## hexagonal SrAs (10-10)/rhombohedral Bi2Te2S (0001) stack, fit 2
ML-r²SCAN+rVV10 with HSE06 band edges results
barrier height for holes going from SrAs to Bi2Te2S: 0.72 eV

## orthorhombic Li-Al-In compound LiAl2In [Pmmn, No. 59], (101) slab
ML-r2SCAN results
surface energy per unit area: 0.67 J/m²

## amorphous Nb2O5-GeO2 (molar ratio 81.8:18.2)
ML-r²SCAN with HSE06's shift results
remark: a learned potential made the glass; this method failed a lab check
predicted Tauc gap: 4.19 eV

## Si (110)–Co2Si interface, with segregated H
ML-r2SCAN results
interfacial energy: 0.69 J/m²

## tetragonal Sr2Zn4Mn2As2Se5 [I-4m2, No. 119]
ML-HSE06 results
predicted band gap: 1.55 eV

## tetragonal Cu2Ni7B7S15 [I-42d, No. 122]
ML-HSE06 results
optical permittivity ε_opt: 9.1

## La3Sc2Ga3O12 [Ibca]
ML-r2SCAN results
predicted band gap: 3.92 eV

## triclinic Ba2Co(SO3)3 [P-1, No. 2], (100) slab
ML-r²SCAN+U results
IP: 5.70 eV

## 6H-SiC (0001)–YSn3 interface
ML-r2SCAN results
interfacial energy: 1.21 J/m²

## orthorhombic Ca-Ni-Cu-Ga compound Ca2NiCuGa [Imm2, No. 44], (010) slab
ML-RPBE results
RPBE ΔE_ads(*N): -0.21 eV

## monoclinic CdZn11W12O48 (cadmium zinc tungsten oxide) [C2, No. 5]
ML-r2SCAN results
incompressibility: 155 GPa

## monoclinic Pr2Mo3O12 (praseodymium molybdenum oxide) [C2/c, No. 15]
ML-r2SCAN results
CBM effective mass: 3.8 m₀

## amorphous B2O3-Li2O-HfO2 (molar ratio 49.1:36.1:14.8)
ML-r²SCAN+rVV10 results
remark: a learned potential made the glass
formation energy: -2.66 eV atom⁻¹

## monoclinic CaNi2(PO4)2 [P21/m, No. 11]
ML-r²SCAN+U results
formation energy from the elements: -2.42 eV atom⁻¹

## hexagonal Ru7B3 (0001) on rhombohedral SnSb2Te4 (0001)
ML-r²SCAN+rVV10 with HSE06 band edges results
remark: this method failed a lab check
φBn: -0.01 eV

## hexagonal La-Zn-In compound LaZn2In [P63/mmc, No. 194], single In ↔ Zn site swap, charge: 0
ML-r2SCAN results
formation energy of a close antisite pair: 0.36 eV

## orthorhombic RaYAlO4 (radium yttrium aluminum oxide) [Pnma, No. 62], V_Ra migration, ion charge: 2, path: the easiest
ML-HSE06 on a learned potential's paths results
migration barrier: 1.60 eV

## rhombohedral MnHf3Se6 (manganese hafnium selenide) [R-3, No. 148], (11-20) slab
ML-r2SCAN results
work function φ: 4.64 eV

## Pt3MnBi2 [P63/mmc], neutral Pt vacancy, Pt-rich
ML-r²SCAN+rVV10 results
energy of formation: 0.70 eV

## cubic Mg-Hf-Ni-Pt compound MgHfNiPt [F-43m, No. 216]
ML-r2SCAN results
ωp: 4.95 eV

## amorphous Se85Si11Sb4
ML-r²SCAN with HSE06's shift results
remark: a learned potential made the glass; this method failed a lab check
predicted Tauc gap: 1.49 eV

## rhombohedral Sr3Sc2P4O15 [R-3c, No. 167]
ML-HSE06 results
predicted band gap: 5.60 eV

## orthorhombic CaSi2O5 [Pbam, No. 55], V_Ca migration, ion charge: 3, path: the easiest
ML-r²SCAN on a learned potential's paths results
migration barrier: 2.85 eV

## SrCoN2 [Amm2]
ML-r2SCAN results
ωp: 1.45 eV

## orthorhombic YHf3N3 (yttrium hafnium nitride) [Pmm2, No. 25]
ML-r2SCAN results
predicted band gap: 0.00 eV

## Th3ZrNi4Sn4 [P-43m]
ML-HSE06 results
predicted band gap: 0.11 eV

## amorphous SiO2-Al2O3-TiO2 (molar ratio 68.6:16.3:15.1)
ML-r2SCAN results
remark: a learned potential made the glass
total dielectric constant (electronic + ionic): 5.67

## amorphous Si0.7Lu0.3O1.85 on GaN
ML-r²SCAN with hybrid band edges results
remark: a learned potential made the glass; this method failed a lab check
barrier height for electrons going from GaN to Si0.7Lu0.3O1.85: 3.28 eV

## cubic MgO (100)/tetragonal Sr4As2O (110) stack
ML-r²SCAN+rVV10 with HSE06 band edges results
barrier height for holes going from MgO to Sr4As2O: -3.36 eV

## triclinic Ir2Ca6BeGe3 (iridium calcium beryllium germanide) [P1, No. 1], (01-1) slab
ML-r2SCAN results
work function φ: 2.69 eV

## amorphous Si36Ge28S20Sb16
ML-r²SCAN+rVV10 results
remark: a learned potential made the glass
formation energy: 0.00 eV atom⁻¹

## H33C23S3N3O10 [R-3m]
ML-r2SCAN results
optical permittivity ε_opt: 2.59